| Formula | Space group | Case | Method | Remark | Result |
|---|---|---|---|---|---|
| Sc3Ga5O12 | Ia-3d | Dy on Sc's site, in the growth that favours it most | ML-r2SCAN with HSE06 band edges | further charges may be stable | defect formation energy E^f for a mid-gap Fermi level -0.02 eV |
| BaHf(PO4)2 | C2/m | Al on Hf's site, in the growth that favours it most | ML-r2SCAN with HSE06 band edges | further charges may be stable | defect formation energy E^f for a mid-gap Fermi level -0.26 eV |
| monoclinic HfSe<sub>3</sub> (001)/cubic KCl (100) interface | - | - | ML-r2SCAN+rVV10 with HSE06 band edges | - | valence band offset ΔE<sub>v</sub> (positive if lower in KCl) 1.58 eV |
| NaHoF4 | I41/a | interstitial Ho | ML-r2SCAN with HSE06 band edges | further charges may be stable; 4f levels left out | ε(0/1-) − E<sub>v</sub> 8.68 eV |
| KCuZrSe<sub>3</sub> | Cmcm, #63 | - | ML-GW (G0W0@r2SCAN) | - | predicted E<sub>gap</sub> 0.95 eV |
| ZnInSb<sub>2</sub> | I-42d, #122 | - | ML-GW (G0W0@HSE06) | - | predicted E<sub>gap</sub> 0.14 eV |
| Y<sub>6</sub>Mg<sub>9</sub>Ga<sub>3</sub>Sn<sub>2</sub>Pd<sub>4</sub> | I4mm, #107 | - | ML-DFT-r2SCAN | - | predicted E<sub>gap</sub> 0.00 eV |
| amorphous Co75Si19Ta6 | - | - | ML-DFT-r2SCAN | a learned potential made the glass | gravimetric density 8.88 g/cc |
| Ba<sub>2</sub>In<sub>3</sub>Bi<sub>10</sub>Sb<sub>9</sub> | Cmce, #64 | - | ML-r2SCAN+rVV10 | - | free-carrier plasma frequency 2.10 eV |
| Hf2Ga3 on SiGe(110) | - | - | ML-r2SCAN with HSE06 band edges | this method failed a lab check | electron barrier height 0.57 eV |
| junction between InGaAs (87.5% In) and In<sub>0.75</sub>Al<sub>0.0625</sub>Ga<sub>0.1875</sub>As, (001) orientation, at the in-plane lattice constant of InP | - | - | ML-HSE06 + SOC | this method failed a lab check | conduction band offset ΔE<sub>c</sub> (positive if lower in In<sub>0.875</sub>Ga<sub>0.125</sub>As) 0.11 eV |
| Ca<sub>2</sub>In<sub>5</sub>Pd<sub>12</sub>Au<sub>4</sub> | P2/m, #10 | Ca–Au antisite pair, charge: 0 | ML-DFT-r2SCAN | - | energy cost of swapping two nearby atoms 1.29 eV |